Machine-learning estimates, not calculations

Compound	Method	Work per unit area to separate the interface into two free surfaces [J/m²]
monoclinic CuNbO$_{3}$(110) on cubic YNiBi(100)	estimated r2SCAN+rVV10	1.8